ScPt5P (space group P4/mmm) was studied in ML-r2SCAN, quasi-harmonic to first order, where its mean linear thermal expansion coefficient at 300 K from r2SCAN equals 9 ppm/K.

Within ML-r2SCAN+rVV10, hexagonal Sr5P3 (space group P6_3/mcm) is found to have a shear modulus μ of 29 GPa.